# Properties predicted by machine learning

ML-r2SCAN meta-GGA predicts that a V_{Cu}[0] center in CuNi2La2 (Immm) (Cu-rich regime) has a defect formation energy of 0.64 eV.
ML-r2SCAN+rVV10 predicts that the (20-1) surface of Mg3Sr4Sb2 (C2/m) has a surface energy of 0.52 J/m2.
ML-HSE06 hybrid DFT gives a P_{S} center in ordered ZnTe0.5S0.5 (I-42d) (remark: further charges may be stable) a transition level above valence band (0/-1) of 0.28 eV.
ML-HSE06 on a learned potential's paths gives lanthanum diffusion via vacancies in AlLaO3 (Pnma) (ion charge: 3, path: the easiest) a migration barrier of 4.27 eV.
ML-HSE06+SOC gives In0.375Ga0.625As0.9375Sb0.0625/In0.125Al0.875As0.6875Sb0.3125 on InP(001) (remark: this method failed a lab check) a hole barrier from the first layer into the second of 0.19 eV.
ML-r2SCAN meta-GGA predicts that a-Zr–Ti (77 at.% Zr and 23 at.% Ti) (remark: a learned potential made the glass; the modulus is about 15% above a fully relaxed glass's) has a Young's modulus of 65 GPa.
ML-r2SCAN meta-GGA predicts that La3SSc8Al2 (Pmmm) has an energy of formation of -0.41 eV/atom.
ML-r2SCAN+U gives a V_{O}[0] center in Ti4Cu2O9 (C2/m) (O-rich regime) a defect formation energy of 4.73 eV.